formula; symmetry; method; result
SrPt2Cu10; Fmmm; ML-DFT-r2SCAN; rms Fermi velocity 6.38 ×10⁵ m/s
ScGa3O6; R-3; ML-DFT-r2SCAN; r2SCAN gap without the coupling 4.06 eV
Ca2Al4Cr4IrPt; Cmcm; ML-DFT-r2SCAN; plasmonic quality −ε1/ε2 at 633 nm 0.11
Sc3Cu2Zn; P4/mmm; ML-DFT-r2SCAN; states at Fermi level with spin-orbit coupling 0.65 per eV per atom
Zr24V6Sn5As26; Cm; ML-DFT-r2SCAN; states at Fermi level 0.343 per eV per atom
RhRu2Al4; R-3m; ML-DFT-r2SCAN; elastic constant (C11) 318 GPa
In4Sn; C2/m; ML-DFT-r2SCAN; plasmonic quality −ε1/ε2 at 633 nm 2.00
HfRu6Si4; P-6m2; ML-DFT-r2SCAN; elastic constant (C11) 371 GPa